Neural-network predictions for possibly hypothetical materials:

formula; space group; system; theory; remark; result
orthorhombic InBiSr₂Te₅; Cmc2₁; -; ML-r2SCAN+rVV10; -; electron band mass 0.242 m0
YPt3 on ZnS(001); -; -; ML-r2SCAN; -; interface energy per unit area 0.20 J/m^2
monoclinic TiTa₃Mg₉Hf₂N₁₅; P2₁; -; ML-r2SCAN; -; elastic shear modulus 121 GPa
Cd(0001) on AlN(11−20) (wurtzite structure); -; -; ML-r2SCAN+rVV10; this method failed a lab check; work of interfacial separation per unit area 0.90 J/m^2
RbSbSeO; Cmmm; -; ML-HSE06; -; predicted bandgap 1.75 eV
Pm-3m HoRh(110) on Fd-3m ZnGa2O4(100); -; -; ML-r2SCAN+rVV10 with HSE06 band edges; "this method failed a lab check; 4f levels left out"; electron Schottky barrier 0.45 eV
face-centered cubic Rh(111)/orthorhombic Sr₂In₂O₅(100) junction; -; -; ML-r2SCAN+rVV10; this method failed a lab check; interface separation energy 2.08 J/m^2
rhombohedral V₂InLi₃O₈; R3; neutral O vacancy (Vac_O), O-rich chemical potentials; ML-r2SCAN; -; formation energy 4.46 eV